Estimates for ideal, clean interfaces

Within estimated r2SCAN+rVV10, trigonal NiTe2(0001)/face-centered cubic Pt(111) is found to have a W_sep of 2.17 J/m². Within estimated r2SCAN+rVV10, W5Si3-type V5Si3(101)/orthorhombic Si2N2O(110) (remark: this method failed a lab check: work of separation) is found to have a W_sep of 2.74 J/m². Within estimated r2SCAN+rVV10, Pm-3m NbRh3(111) on Pmmn RuB2(100) is found to have a W_sep of 4.63 J/m². Within estimated r2SCAN+rVV10, trigonal BaMg2As2(10-11)/trigonal CaMg2N2(10-11) is found to have a W_sep of 0.93 J/m². orthorhombic PdGe(111)/GaSe(0001) (P6_3/mmc) was studied in estimated r2SCAN+rVV10 (remark: this method failed a lab check: work of separation), where its W_sep equals 0.65 J/m². hexagonal Ti2AlC(0001)/CrSi2-type TaGe2(10-11) was studied in estimated r2SCAN+rVV10, where its W_sep equals 3.99 J/m². Within estimated r2SCAN+rVV10, orthorhombic CsS(101)/monoclinic Cu2SiS3(010) is found to have a W_sep of 0.48 J/m². Pnma PtGe(001) on P-1 CaGe2O5(100) was studied in estimated r2SCAN+rVV10 (remark: this method failed a lab check: work of separation), where its W_sep equals 0.78 J/m².